Machine-learning estimates for known or invented materials:

We ran ML-HSE06 with spin–orbit coupling on a ZnₓCd₁₋ₓSe (x = 0.0625)/In₀.₅Al₀.₅As₀.₄₃₇₅Sb₀.₅₆₂₅ heterostructure grown on InP(001) (remark: this method failed a lab check) and found that its conduction band offset of In₀.₅Al₀.₅As₀.₄₃₇₅Sb₀.₅₆₂₅ with respect to Zn₀.₀₆₂₅Cd₀.₉₃₇₅Se is 0.9 eV.
When a TiRu(110) [Pm3̄m] contact to Dy₂O₃(110) [Ia3̄] is calculated with ML-r²SCAN+rVV10 with HSE06 band edges (remark: this method failed a lab check; 4f levels left out), the n-SBH is 1.3 eV.